Estimates, from a fitted model

compound | ML-estimated bandgap [eV]
Lu0.2Tb0.8VO4 is 3.56
CsIn0.18W1.82O6 is 3.37
KAs3O8 (C2/c) is 4.15
GdTbO3 is 5.38
W1.97Re0.03SnSe6 is 0.97
Ba2InBiSe4.98S0.02 (Cmc2_1) is 1.83
TlCl3O12 is 5.14
Ba0.85Sr0.15CoSO is 1.29
Ga0.95Hg0.2Sb0.8Te0.05 is 0.51
Fe(ClO3)3 is 3.00
Cu2SbH4CS3Pt is 1.66
Al0.2In0.8GaAs2 (F-43m) is 1.03
Hf0.75Ti0.25S3 is 1.62
SrGeB2S6 is 3.06
CrSO (P4/nmm) is 1.40
Ga3.92Sr0.08TiO8 is 3.59
Gd0.98Ho0.003Eu0.007Tb0.01AlO3 is 7.12
Cd0.74Zn0.26Se is 1.86
Li2Lu4Ba2O9 is 5.06
Dy2S0.03Se2.97 is 1.86
MgLi2GeSe4 is 2.34
LiLa0.8Sm0.2SiS4 is 3.55
Cu2CdGeS0.29Se3.71 is 1.32
Ni0.98Ga0.02S is 0.37